Estimates, from a fitted model

For each compound: ML-estimated Young's modulus [GPa]; ML-estimated thermal conductivity [W/(m K)]; ML-estimated bulk modulus [GPa]
MnCo<sub>2</sub>Ge<sub>2</sub> 180 10.7 146
Rb<sub>2</sub>Ge<sub>5</sub> 34 1.10 24.5
Ca<sub>2</sub>BiInO<sub>6</sub> 160 3.17 142
V<sub>2</sub>PtS<sub>7</sub> 58 8.8 41.3
Li<sub>0.5</sub>Na<sub>0.5</sub>CoPO<sub>4</sub> (Pnma, No. 62) 110 2.65 81
Ni<sub>3</sub>Pb<sub>4</sub> (C2/m, No. 12) 80 17.9 77
CaNi7O12 210 7.0 192
Co<sub>3</sub>SnH<sub>2</sub>Se 140 2.09 103
Ta<sub>0.3</sub>Fe<sub>0.7</sub> 280 11.1 231
Sn<sub>0.98</sub>Cu<sub>0.02</sub>O 64 4.74 34.2
Zr0.09Ta0.43Ti0.27V0.21C 480 15.9 275
HfNbTaRhNdC<sub>5</sub> 300 11.4 225
SeMn<sub>2</sub> 79 4.14 64
VTiNi 160 8.3 167
Rh<sub>2</sub>PdSb 160 25.6 191
Pd<sub>5.61</sub>Rh<sub>0.39</sub> 140 55 194